MgZnGeO₃ (01-1) surface (P-1, #2) / ML-DFT (r2SCAN) / r²SCAN adsorption energy of H 0.88 eV